Estimates for ideal, clean interfaces

| Crystal | Theory | Ideal work of separation (W$_{sep}$) [J/m²] |
|---|---|---|
| Sn (100) (I4$_1$/amd)/CaAg (010) (Cmcm) junction | estimated r²SCAN+rVV10 | 1.5 |